| compound | space group | case | functional | remark | result |
|---|---|---|---|---|---|
| RhAuO3 | Pbcm | Rh migration by the vacancy mechanism, charge: 3, path: the easiest | ML-HSE06 on a learned potential's paths | - | migration barrier 2.5 eV |
| Fm-3m SrF2(111) on Fm-3m CaF2(111) | - | - | ML-r2SCAN+rVV10 with HSE06 band edges | - | valence offset (film less substrate) 0.0 eV |
| Fe3Rh2(20-21) surface | P6_3/mmc, No. 194 | - | ML-r2SCAN | - | work function 4.5 eV |
| CuFeLi2Na3O5 | Pc, No. 7 | - | ML-r2SCAN | - | mean electron mass 14 electron masses |
| beryllium oxide | P6_3mc, No. 186 | rhodium interstitial | an ML model of the study of a defect (r2SCAN, against HSE06's band edges) | further charges may be stable | defect's formation energy in mid-gap, under the growth that favours it 8.7 eV |
| bcc chromium | - | isolated Ru impurity | ML-r2SCAN | - | heat of solution from its element 0.4 eV |
| manganese cordierite Al4Mn2Si5O18 | - | absolute temperature 300 K | ML-r2SCAN+U | - | isotopically pure lattice thermal conductivity 5 W/(m K) |
| amorphous As0.58Se0.25S0.12Ge0.05 | - | - | an ML model of a learned potential | - | density 4.1 g/cm³ |
| Ti2HfSi | Cmcm, No. 63 | - | ML-r2SCAN | - | energy of formation -0.6 eV per atom |
| largely disordered PdTi/a-Al2O3, interfacial oxygen 7 nm⁻² | - | - | ML-r2SCAN | a learned potential made the glass; this method failed a lab check | effective work function 4.3 eV |
| Pb4NaSiS4 | I-4, No. 82 | neutral sulfur vacancy defect, at the S-rich extreme | ML-r2SCAN | - | defect formation energy 2.1 eV |
| magnesium selenide | P4_2/m, No. 84 | - | ML-HSE06 + spin-orbit coupling | - | mean electron mass 0.27 electron masses |
| cubic TmMg (111)/tetragonal copper gallium sulfide (101) | - | - | ML-r2SCAN+rVV10 | this method failed a lab check | work of separation 2.9 J/m² |
| InP/Al0.5Ga0.5As0.375Sb0.625 on InP(001) | - | - | ML-HSE06 + spin-orbit coupling | this method failed a lab check | electron barrier from the first layer into the second 0.7 eV |
| MnRb2Br3I | Ama2, No. 40 | - | ML-r2SCAN+U+rVV10 | - | hole mass 5 m_e |
| amorphous Nb0.84Ti0.16O2.42 | - | - | ML-r2SCAN+rVV10 | a learned potential made the glass | Young's modulus 72 GPa |
| C20H22O6 | C2, No. 5 | - | ML-r2SCAN+rVV10 | - | predicted band gap 3.4 eV |
| amorphous Ta0.6Si0.4O1.67N0.42 on monolayer WSe2 | - | - | ML-r2SCAN with hybrid band edges | a learned potential made the glass; this method failed a lab check | electron barrier 0.3 eV |
| cubic lithium bromide (100)/trigonal CaZn2P2 (0001) | - | - | ML-r2SCAN+rVV10 | this method failed a lab check | work of separation 0.5 J/m² |
| Sc2RbPS2 | Pna2_1, No. 33 | - | ML-r2SCAN+rVV10 | - | hole mass 0.7 m_e |
| P63/mmc MnTe(10-10) on R-3m AgInO2(11-20) | - | - | ML-r2SCAN+rVV10 with HSE06 band edges | - | valence offset (film less substrate) 1.2 eV |
| platinum | - | isolated Pd impurity | ML-r2SCAN | - | heat of solution from its element -0.2 eV |
| tantalum (110) on top of yttrium orthosilicate (001) | - | - | ML-r2SCAN+rVV10 | this method failed a lab check | work of separation 1.5 J/m² |
| Sn7Zn2Ca6(100) surface | C2/m, No. 12 | - | ML-r2SCAN | - | work function 3.2 eV |